Machine-learning estimates, not calculations

{"formula": "4H-carborundum", "case": "Lu_Si-Bi_C pair", "xc": "surrogate HSE06", "remark": "shallow levels aren't counted", "(2+/+) level relative to the valence band maximum [eV]": 0.37}
{"formula": "m-hafnium(IV) oxide", "case": "Ti_Hf-Be_Hf pair", "xc": "ML-predicted HSE06", "remark": "shallow levels aren't counted", "(+/0) level relative to the valence band maximum [eV]": 0.66}
{"formula": "sapphire (aluminum(III) oxide)", "case": "Cr_i-V_Al pair", "xc": "surrogate HSE06", "remark": "shallow levels aren't counted", "(0/-) level relative to the valence band maximum [eV]": 2.14}